Al<sub>2</sub>CF<sub>2</sub> (space group R-3m); ML-r2SCAN + SOC; valence spin splitting 0.0 meV